crystal & space group & theory & Drude plasma frequency [eV] \\
\hline
Ca2Y2Ge5Pd10Pt & P4/mmm & ML-r2SCAN & 3.64 \\